Estimated by a model fitted to DFT

formula, functional, remark, result
Re(0001) coating on CdF₂(111) (fluorite type), ML-estimated r2SCAN+rVV10, this method failed a lab check: a work of adhesion's change between two substrates, interface separation energy 1.12 J/m²
orthorhombic Ir₃Si₄(100)/orthorhombic PtGe₂(010), ML-estimated r2SCAN+rVV10, -, work of separation per unit area 3.01 J/m²
orthorhombic Ti₃B₄(001)/hexagonal MoS₂(0001), ML-estimated r2SCAN+rVV10, this method failed a lab check: work of separation, work of separation per unit area 1.48 J/m²
cubic Cu₃Au(111)/cubic SrF₂(111), ML-estimated r2SCAN+rVV10, this method failed a lab check: work of separation, work of separation per unit area 0.47 J/m²
F-43m CdSe(110) on P63/mmc CuAlO2(10-10), ML-estimated r2SCAN+rVV10, -, work of separation per unit area 0.32 J/m²
cubic Al(100)/trigonal Ni₂In₃(011̄1), ML-estimated r2SCAN+rVV10, -, work of separation per unit area 1.84 J/m²
cubic Co(100)/hexagonal NbSe₂(0001), ML-estimated r2SCAN+rVV10, -, work of separation per unit area 1.76 J/m²
monoclinic TiO(201)/cubic ScPd₃(110), ML-estimated r2SCAN+rVV10, -, work of separation per unit area 2.78 J/m²
orthorhombic Pd₃B(010)/cubic MgAg(110), ML-estimated r2SCAN+rVV10, -, work of separation per unit area 2.89 J/m²
Cmcm CrB(111) on Fd-3m C(111), ML-estimated r2SCAN+rVV10, this method failed a lab check: work of separation, work of separation per unit area 4.82 J/m²
Ba(110) on LaScO3(001) (orthorhombic perovskite structure), ML-estimated r2SCAN+rVV10, this method failed a lab check: a work of adhesion's change between two substrates, interface separation energy 0.8 J/m²
hexagonal Ti₂GaC(0001)/hexagonal Lu(0001), ML-estimated r2SCAN+rVV10, -, work of separation per unit area 3.36 J/m²